Estimates from a network trained on simulations for known or invented materials:

O4SbY(100) in I4_1md, #109 / ML-r²SCAN / ionisation energy 7.07 eV
amorphous SiO2/HfO2 with an oxide layer of 75% Ti and 25% Y / ML-r²SCAN (remark: a learned potential made the glass; this method failed a lab check; the HfO2 is largely crystalline) / ΔVth -0.119 V
Be4SeTe3 in P-43m, #215, migration of the Se interstitial, path: the easiest / ML-HSE06 on a learned potential's paths / migration energy ΔEm 0.53 eV
Cs10K2Pb5Se4Sn3Ti(110) in P2_1/m, #11 / ML-r2SCAN+rVV10 / ionisation energy 2.26 eV
amorphous Nb37Te30Ta23Pd10 oxide / ML-r²SCAN (remark: a learned potential made the glass) / εs 22.6
Mn2O4W(110) in P4_122, #91 / ML-r2SCAN+U / ionisation energy 4.36 eV
Co16Ge2NiRh in Cmmm, #65 / ML-r²SCAN / resistivity ρ at 300 K 14.8 uOhm cm
amorphous Sn57Te22Sb21 / ML-r2SCAN+rVV10 (remark: a learned potential made the glass) / E_form 0.04 eV atom⁻¹
InN(10-10) [P6_3mc] covered by MoO2(10-1) [P2_1/c] / ML-r2SCAN+rVV10 (remark: this method failed a lab check) / interface separation energy 1.34 J m⁻²
W(100) [Pm-3n] on a LaAlO3(10-14) [R-3c] substrate / ML-r2SCAN+rVV10 with HSE06 band edges (remark: this method failed a lab check) / n-type barrier height 1.20 eV
AlCd2CuS4(010) in Cm, #8 / ML-r²SCAN / ionisation energy 5.25 eV
Ir3O10Pb4 in Cmce, #64 / ML-r²SCAN / plasma energy ħω_p 1.53 eV